Surrogate-model predictions

Crystal, Space group, Case, Theory, Migration barrier [eV]
GeO2, "P42/mnm, tetragonal", "Se_i migration, rutile, charge state +4", ML-estimated r²SCAN, 2.08
Y2O3, "Ia-3, cubic", "P_i migration, bixbyite, charge state +3", ML-estimated r²SCAN, 1.93